Estimated by a model fitted to DFT

formula	functional	remark	work of separation [J/m2]
MgPSe3(0001) covered by PdCoO2(0001)	surrogate r2SCAN+rVV10	this method failed a lab check: work of separation	2.28
YGa2(10-11) covered by Ti3B4(001)	surrogate r2SCAN+rVV10	-	2.4
C2 Ni5Ge3(110) on Pmn21 Cu2CdSiSe4(110)	surrogate r2SCAN+rVV10	this method failed a lab check: work of separation	1.16
Y(0001)–PdSi(011) (MnP structure) interface	surrogate r2SCAN+rVV10	this method has passed no lab check, and failed one on pairs that react	3.35